Estimated by a model fitted to DFT

Pnma platinum silicide (011)/Im$\bar{3}$m tantalum (110) interface
functional: estimated r2SCAN+rVV10
ideal work of separation (W$_{sep}$): 3.94 J/m^2

Ni(001) on TiC(001) (rock salt structure)
functional: estimated r2SCAN+rVV10
remark: this method has passed no lab check, and failed one on pairs that react
separation work: 3.56 J/m^2

Pm-3n V3Ge(100) on Pnma ScAlO3(100)
functional: estimated r2SCAN+rVV10
remark: this method failed a lab check: work of separation
ideal work of separation (W$_{sep}$): 2.2 J/m^2

R$\bar{3}$m RbTbSe$_2$ (10$\bar{1}$1)/Pnnm iron diphosphide (010) interface
functional: estimated r2SCAN+rVV10
ideal work of separation (W$_{sep}$): 0.35 J/m^2

P63/mmc Ti3SiC2(10-12) on Pa-3 PdAs2(100)
functional: estimated r2SCAN+rVV10
ideal work of separation (W$_{sep}$): 2.09 J/m^2

I4$_1$/a barium molybdate (001)/R$\bar{3}$m sodium yttrium sulfide (10$\bar{1}$4) interface
functional: estimated r2SCAN+rVV10
ideal work of separation (W$_{sep}$): 0.88 J/m^2

P6$_3$/mmc magnesium (10$\bar{1}$0)/Im$\bar{3}$m vanadium (100) interface
functional: estimated r2SCAN+rVV10
ideal work of separation (W$_{sep}$): 2.27 J/m^2

P63/mmc Mg(0001) on P213 RhSi(111)
functional: estimated r2SCAN+rVV10
ideal work of separation (W$_{sep}$): 2.78 J/m^2

Fm$\bar{3}$m potassium iodide (110)/P$\bar{4}$m2 AlInAs$_2$ (112) [zincblende (110)] interface
functional: estimated r2SCAN+rVV10
ideal work of separation (W$_{sep}$): 0.26 J/m^2

P6$_3$/mmc nickel antimonide (10$\bar{1}$1)/R$\bar{3}$m copper aluminum oxide (01$\bar{1}$2) interface
functional: estimated r2SCAN+rVV10
remark: this method failed a lab check: work of separation
ideal work of separation (W$_{sep}$): 1.23 J/m^2

tungsten (110) on top of molybdenum diboride (10$\bar{1}$4)
functional: estimated r2SCAN+rVV10
remark: this method has passed no lab check, and failed one on pairs that react
separation work: 4.51 J/m^2

Fm$\bar{3}$m lanthanum (111)/R$\bar{3}$m bismuth selenide (0001) interface
functional: estimated r2SCAN+rVV10
remark: this method failed a lab check: work of separation
ideal work of separation (W$_{sep}$): 2.08 J/m^2

P$\bar{3}$m1 zirconium ditelluride (0001)/I4/mmm indium (001) interface
functional: estimated r2SCAN+rVV10
ideal work of separation (W$_{sep}$): 0.5 J/m^2

I4/mcm dicobalt boride (110)/I4/mmm NbGa$_3$ (101) interface
functional: estimated r2SCAN+rVV10
ideal work of separation (W$_{sep}$): 4.16 J/m^2

Pm$\bar{3}$m potassium nickel trifluoride (100)/P$\bar{1}$ HZO (001) [baddeleyite (001)] interface
functional: estimated r2SCAN+rVV10
ideal work of separation (W$_{sep}$): 1.19 J/m^2

Pm$\bar{3}$m yttrium hexaboride (110)/P4/mmm BaNb$_7$O$_9$ (001) interface
functional: estimated r2SCAN+rVV10
ideal work of separation (W$_{sep}$): 1.59 J/m^2

Im$\bar{3}$m cesium (110)/P6/mmm yttrium disilicide (10$\bar{1}$0) interface
functional: estimated r2SCAN+rVV10
ideal work of separation (W$_{sep}$): 0.81 J/m^2

P6$_3$/mmc holmium (10$\bar{1}$0)/Pnma platinum monogermanide (101) interface
functional: estimated r2SCAN+rVV10
ideal work of separation (W$_{sep}$): 3.74 J/m^2

P$\bar{3}$m1 titanium ditelluride (0001)/R$\bar{3}$m Bi$_2$Te$_2$S (0001) interface
functional: estimated r2SCAN+rVV10
remark: this method failed a lab check: work of separation
ideal work of separation (W$_{sep}$): 0.24 J/m^2

P2$_1$/c molybdenum dioxide (010)/P6/mmm BaAg$_5$ (11$\bar{2}$1) interface
functional: estimated r2SCAN+rVV10
ideal work of separation (W$_{sep}$): 1.13 J/m^2

I$\bar{4}$2m V$_3$S (110)/F$\bar{4}$3m gallium nitride (100) interface
functional: estimated r2SCAN+rVV10
remark: this method failed a lab check: work of separation
ideal work of separation (W$_{sep}$): 4.32 J/m^2

Pnma Ir$_3$Si$_4$ (100)/P6$_3$/mmc cadmium (0001) interface
functional: estimated r2SCAN+rVV10
ideal work of separation (W$_{sep}$): 1.77 J/m^2

Pmn21 AgCd2GaS4(100) on I41/amd ThSiO4(100)
functional: estimated r2SCAN+rVV10
ideal work of separation (W$_{sep}$): 0.76 J/m^2

Im-3m Cr(100) on Cmce P(010)
functional: estimated r2SCAN+rVV10
remark: this method failed a lab check: work of separation
ideal work of separation (W$_{sep}$): 3.02 J/m^2

Mg(0001) on NaTaO3(120) (orthorhombic perovskite structure)
functional: estimated r2SCAN+rVV10
remark: this method failed a lab check: a work of adhesion's change between two substrates
separation work: 0.9 J/m^2

Cmce gallium (100)/I4/mmm tungsten disilicide (110) interface
functional: estimated r2SCAN+rVV10
ideal work of separation (W$_{sep}$): 2.39 J/m^2

P6$_2$22 niobium digermanide (10$\bar{1}$1)/P6$_3$/mmc Nb$_2$AlC (0001) interface
functional: estimated r2SCAN+rVV10
ideal work of separation (W$_{sep}$): 4.18 J/m^2

R$\bar{3}$c LaCuO$_3$ (01$\bar{1}$2)/I4/mcm dimolybdenum boride (001) interface
functional: estimated r2SCAN+rVV10
ideal work of separation (W$_{sep}$): 6.65 J/m^2

I4/mmm NbPd$_3$ (112)/Pm$\bar{3}$m YZn (110) interface
functional: estimated r2SCAN+rVV10
ideal work of separation (W$_{sep}$): 3.4 J/m^2

Fm$\bar{3}$m vanadium nitride (100)/Pnnm platinum digermanide (101) interface
functional: estimated r2SCAN+rVV10
ideal work of separation (W$_{sep}$): 1.38 J/m^2

P4$_2$/mnm chromium dioxide (110)/Im$\bar{3}$m tungsten (110) interface
functional: estimated r2SCAN+rVV10
ideal work of separation (W$_{sep}$): 2.98 J/m^2

I-42d AgGaSe2(101) on C2/m Ga2O3(100)
functional: estimated r2SCAN+rVV10
ideal work of separation (W$_{sep}$): 0.38 J/m^2